Machine-learning estimates, not calculations

| Formula | Theory | Remark | Result |
|---|---|---|---|
| SrPd5(11-21) with a CaTi2O4(010) overlayer | ML-estimated r2SCAN+rVV10 | - | work of separation per unit area 2.32 J m⁻² |
| Ni(001) on ZrC(110) (rock salt structure) | ML-estimated r2SCAN+rVV10 | this method has passed no lab check, and failed one on pairs that react | interface separation energy 4.62 J m⁻² |
| tantalum phosphide (103) with a PtCoO2(0001) overlayer | ML-estimated r2SCAN+rVV10 | - | work of separation per unit area 5.04 J m⁻² |
| Pm-3m PrB6(111) on P-3m1 CaMg2As2(0001) | ML-estimated r2SCAN+rVV10 | this method failed a lab check: work of separation | work of separation per unit area 0.77 J m⁻² |
| ruthenium aluminide (111) with an YGe(001) overlayer | ML-estimated r2SCAN+rVV10 | - | work of separation per unit area 3.99 J m⁻² |
| HgCdTe2(100) [zincblende (110)] with a titanium nitride (100) overlayer | ML-estimated r2SCAN+rVV10 | this method failed a lab check: work of separation | work of separation per unit area 0.57 J m⁻² |
| P6/mmm VB2(10-11) on I4/mmm WSi2(101) | ML-estimated r2SCAN+rVV10 | - | work of separation per unit area 2.75 J m⁻² |
| ScPdSb(110) with a titanium dioxide (110) (P42/mnm) overlayer | ML-estimated r2SCAN+rVV10 | - | work of separation per unit area 1.76 J m⁻² |
| barium orthostannate (001) with an AlGaAs2(100) [zincblende (110)] overlayer | ML-estimated r2SCAN+rVV10 | - | work of separation per unit area 0.73 J m⁻² |
| magnesium tungstate (010) with a magnesium diboride (10-11) overlayer | ML-estimated r2SCAN+rVV10 | this method failed a lab check: work of separation | work of separation per unit area 0.78 J m⁻² |
| V(110) on W-ended W2B(001) (CuAl2 structure) | ML-estimated r2SCAN+rVV10 | this method has passed no lab check, and failed one on pairs that react | interface separation energy 6.12 J m⁻² |
| P6/mmm YGa2(10-11) on Fm-3m Li2Te(111) | ML-estimated r2SCAN+rVV10 | this method failed a lab check: work of separation | work of separation per unit area 0.73 J m⁻² |